Learned estimates of DFT results (not calculations):

Formula	Space group	Case	Method	Remark	Result
Pb(111)/TiO2(110) (brookite type)	-	-	ML-r²SCAN+rVV10 with HSE06 band edges	-	electron injection barrier 0.4 eV
interface of In0.125Ga0.875As0.1875Sb0.8125 with Al0.6875Ga0.3125Sb, (001) orientation, at the in-plane lattice constant of InAs	-	-	ML-HSE06 with spin–orbit coupling	this method failed a lab check	electron barrier from In0.125Ga0.875As0.1875Sb0.8125 into Al0.6875Ga0.3125Sb 0.7 eV
SrIn2S4	Cccm	In on Sr's site	ML-r²SCAN with HSE06 band edges	further charges may be stable	(-1/0) level relative to the valence band maximum 1.7 eV
P2Sn2S5 (0001) surface	#164	-	ML-r²SCAN+rVV10	-	IP 5.5 eV
Pd(001)/A-type sesquioxide-structured La2O3(0001)	-	-	ML-r²SCAN+rVV10 with HSE06 band edges	-	electron injection barrier 2.8 eV
WS4	#15	In(W) defect	ML-HSE06 hybrid DFT	further charges may be stable	(0/+1) level relative to the valence band maximum 0.1 eV
BiInF4	#141	v(F) defect	ML-r²SCAN with HSE06 band edges	further charges may be stable	(-1/0) level relative to the valence band maximum 2.1 eV
ZnAuF5	#2	at a temperature of 300 K	ML-r2SCAN meta-GGA	-	isotope-pure lattice thermal conductivity (LTC) 2.4 W/(m·K)
interface of β-Al0.25In0.25Ga1.5O3 with β-Al1.5In0.25Ga0.25O3, (010) orientation, at the in-plane lattice constant of β-AlGaO3	-	-	an ML model of a dielectric-dependent hybrid with spin–orbit coupling	this method failed a lab check	electron barrier from β-Al0.25In0.25Ga1.5O3 into β-Al1.5In0.25Ga0.25O3 1.0 eV
interface of In0.1875Ga0.8125Sb with Zn0.1875Mg0.8125Se, (001) orientation, at the in-plane lattice constant of InP	-	-	ML-HSE06 with spin–orbit coupling	this method failed a lab check	hole barrier from In0.1875Ga0.8125Sb into Zn0.1875Mg0.8125Se 2.5 eV
Ni2Si contact on GaN(000-1)	-	-	ML-r2SCAN meta-GGA	-	specific interfacial energy 2.0 J m⁻²
Au(001)/scheelite-structured SrMoO4(112)	-	-	ML-r²SCAN+rVV10	this method failed a lab check	W_sep 0.6 J m⁻²